formula  method  remark  predicted Tauc gap [eV]
amorphous B2O3-SnO2 (molar ratio 46:54)  ML-r²SCAN with HSE06's shift  a learned potential made the glass; this method failed a lab check  3.99
amorphous WO3-HfO2-GeO2 (molar ratio 48:44:8)  ML-r²SCAN with HSE06's shift  a learned potential made the glass; this method failed a lab check  4.20
amorphous Si0.64Mg0.36O1.21N0.28  ML-r²SCAN with HSE06's shift  a learned potential made the glass; this method failed a lab check  5.55
amorphous Nb2O5-Al2O3 (molar ratio 87:13)  ML-r²SCAN with HSE06's shift  a learned potential made the glass; this method failed a lab check  4.20